crystal & symmetry & system & theory & remark & result \\
\hline
melt-quenched amorphous GeAsSe (atomic ratio Ge:As:Se = 5:70:25) & - & - & ML-HSE & a learned potential made the glass & estimated gap without tail states 1.79 eV \\
BaₓPb₁₋ₓHfO₃ (x = 0.5)/LaLuO₃ heterojunction, pseudomorphic on SrTiO₃(001) & - & - & an ML model of a dielectric-dependent hybrid+SOC & this method failed a lab check & hole barrier from the first layer into the second 0.00 eV \\
Mn₅O₂₂Si₄Sr₄ & C2/m & - & ML-r2SCAN+U & without LO-TO splitting & highest zone-center phonon frequency 1011 cm⁻¹ \\
melt-quenched amorphous AgGeTeSe (atomic ratio Ag:Ge:Te:Se = 15:16:53:16) & - & - & ML-r2SCAN+rVV10 & a learned potential made the glass & density 5.95 g/cm³ \\
Al₂GdO₆Sc & Pmc2₁ & oxygen vacancy (V_O) diffusion, ion charge: -2, path: the easiest & ML-r2SCAN on a learned potential's paths & - & migration barrier 0.68 eV \\
Ba₂Bi₃K₆Nb₉Sb₁₁ & P3m1 & - & ML-HSE & - & estimated band gap 0.00 eV \\
Sn6Ge & P-1 & (01-1) surface & ML-r²SCAN & - & work function 4.41 eV \\
melt-quenched amorphous Si–La–B–Al–O (12.4 at.% Si, 10.5 at.% La, 7.9 at.% B, 6.8 at.% Al and 62.5 at.% O) & - & - & ML-r²SCAN & a learned potential made the glass & static dielectric constant 10.1 \\
CoSi₂(110) [Fm-3m]/GeS(100) [Pnma] & - & - & ML-r2SCAN+rVV10 with HSE06 band edges & this method failed a lab check & electron barrier 0.98 eV \\
BeK₈S₁₆Si₄Zn₃ & C2/c & - & ML-r²SCAN & - & formation energy -1.22 eV per atom \\
melt-quenched amorphous Hf–Sr–Al–La–O (14.6 at.% Hf, 12.3 at.% Sr, 6.3 at.% Al, 6.3 at.% La and 60.5 at.% O) & - & - & ML-r2SCAN+rVV10 & a learned potential made the glass & Young's modulus 90 GPa \\
(101) B₆Ta₃Ti₂ surface & Cmmm & - & ML-r²SCAN & - & work function 4.36 eV \\
Ga₂P₈Sn₄Sr₃Te₂ & P-1 & - & ML-r²SCAN & - & mean electron effective mass 0.34 electron masses \\
(10-14) C₃CrV₂ surface & P6₃/mmc & - & ML-r²SCAN & - & work function 4.37 eV \\
LaMg₃(110) [Fm-3m]/Ba₃MgNb₂O₉(11-20) [P-3m1] & - & - & ML-r2SCAN+rVV10 with HSE06 band edges & this method failed a lab check & electron barrier 0.15 eV \\
La₁₃Se₂₄Tm₃ & P1 & - & ML-r²SCAN & - & hole mass 1.36 m_e \\
Dy₂Ge₃O₉ & P-1 & - & ML-r²SCAN & - & electronic permittivity 3.77 \\
BaPb/a-HfO₂ & - & - & ML-r²SCAN & a learned potential made the glass & unrelaxed work of separation 1.86 J/m² \\
Cu₅NaS₈V₂ & P-42m & - & ML-HSE & - & electronic permittivity 5.15 \\
LiSeH & Ama2 & - & ML-HSE & - & estimated band gap 3.83 eV \\
O₅Pb₃Ti & P2₁ & - & ML-r²SCAN & - & electronic permittivity 5.08 \\
GeO₁₄P₇Si & P1 & - & ML-r2SCAN+U & - & bulk modulus 16.3 GPa \\
Nb₂TaW₈ & C2/m & - & ML-GGA-PBEsol & - & bulk modulus 285 GPa \\
KCuPtS3 & P-31m & - & ML-r2SCAN and r2SCAN+rVV10 & - & static dielectric constant 11.9 \\